| formula | symmetry | case | functional | remark | VBM depth below vacuum [eV] |
|---|---|---|---|---|---|
| SnMn₂F₆ | P3̄1m | (21̄1̄1) face, from the bulk band edges | ML-HSE06 | - | 6.39 |
| Rb₂MoO₄ (dirubidium molybdate) | C2/m | (001) face, from the bulk band edges | ML-HSE06 | - | 7.65 |
| SrB₃O₅(OH) | Pna2₁ | (110) face, from the bulk band edges | ML-HSE06 | - | 7.84 |
| Zn5Ni24FeO30 | C2/m | (001) surface, from the bulk band edges | ML-r2SCAN+U | - | 4.26 |
| Ca3Al2S6 | C2/c | (11-1) surface, from the bulk band edges | ML-r2SCAN+rVV10 | - | 5.64 |
| Ga₂CS | I4̄2d | (001) face, from the bulk band edges | ML-HSE06 | - | 5.48 |
| HfTiGe₄O₁₂ | Cmmm | (112) face, from the bulk band edges | ML-r2SCAN | - | 7.85 |
| BaCeN₂ | P6₃/mmc | (112̄0) face, from the bulk band edges | ML-HSE06 | - | 2.63 |
| Mg₂Rh₂O₅ | Cmcm | (001) face, from the bulk band edges | ML-r2SCAN+rVV10 | - | 4.86 |
| Y₃NS₃ | Pnma | (100) face, from the bulk band edges | ML-r2SCAN | - | 5.19 |
| NdZrW₂O₈ | P1̄ | (001) face, from the bulk band edges | ML-r2SCAN | 4f levels left out | 4.72 |
| CaMg₃GeN₄ | I4₁/a | (001) face, from the bulk band edges | ML-HSE06 | - | 4.34 |
| WO₂F₂ (tungsten dioxydifluoride) | R3c | (112̄0) face, from the bulk band edges | ML-HSE06 | - | 10.70 |
| V₂MnGeSe₄ | Pmn2₁ | (110) face, from the bulk band edges | ML-HSE06 | - | 5.38 |
| CdBeGe₂N₄ | I4̄ | (110) face, from the bulk band edges | ML-HSE06 | - | 6.34 |
| C₆H₈B₂O₄ | P1̄ | (012̄) face, from the bulk band edges | ML-HSE06 | - | 6.86 |
| Cd(H₂AsO₃)₂·H₂O | P1̄ | (010) face, from the bulk band edges | ML-r2SCAN+rVV10 | - | 7.35 |
| CaBi₄Te₇ | P3̄m1 | (101̄2) face, from the bulk band edges | ML-r2SCAN | - | 4.95 |
| Ca₂Fe₃O₃Se₂ | Pbam | (110) face, from the bulk band edges | ML-HSE06 | - | 4.95 |
| Sr₂InO₃F | P4/nmm | (001) face, from the bulk band edges | ML-r2SCAN | - | 3.98 |
| Hf3Zn4SeN6 | P63/mmc | (0001) surface, from the bulk band edges | ML-r2SCAN | - | 4.91 |
| CdS (cadmium monosulfide) | P6₃mc | (101̄0) face, from the bulk band edges | ML-HSE06 | - | 6.76 |
| SrV₂O₆·4H₂O | C2/c | (100) face, from the bulk band edges | ML-HSE06 | - | 8.12 |
| Ca4ZnSe5 | P31m | (0001) surface, from the bulk band edges | ML-HSE06 | - | 6.02 |
| K₂Sc₃OsSe₃O₅ | P1̄ | (11̄0) face, from the bulk band edges | ML-r2SCAN+rVV10 | - | 4.48 |
| Mn₂InSbS₄ | Pmn2₁ | (010) face, from the bulk band edges | ML-r2SCAN+rVV10 | - | 5.55 |
| SrHfO₃ (strontium hafnium oxide) | Pm3̄m | (100) face, from the bulk band edges | ML-r2SCAN | - | 4.84 |
| GaBO3 | R-3c | (10-10) surface, from the bulk band edges | ML-r2SCAN+U | - | 9.01 |
| PbMnS₂ | Cmcm | (100) face, from the bulk band edges | ML-r2SCAN+rVV10 | - | 5.05 |
| Mg₂GaAlO₅ | P6₃/mmc | (101̄3) face, from the bulk band edges | ML-r2SCAN | - | 6.06 |
| RaSr(F2)2 | P-1 | (20-3) surface, from the bulk band edges | ML-r2SCAN | - | 7.44 |
| Ho₃ONSe₂ | C2/m | (111̄) face, from the bulk band edges | ML-HSE06 | 4f levels left out | 5.59 |